Learned estimates of DFT results (not simulated directly).

## triclinic AgLi4NbS5 [P-1], Cr_Nb defect
ML-HSE results
remark: further charges may be stable
transition level above valence band (0/-1): 0.73 eV

## Al/ZnO(0001) interface
ML-r2SCAN with HSE06 band edges results
remark: this method failed a lab check
electron barrier: -0.60 eV